| formula | functional | interface energy E_int [J/m²] |
|---|---|---|
| YIn deposited on AlP(001) | ML-r2SCAN | -0.4 |